Rough figures, taken from calculations and perturbed at random

N on O's site next to Y on Hf's site in HfO2 (space group Pca21) was studied in approximate HSE06, where its (2+/+) level relative to the valence band maximum equals 1.84 eV.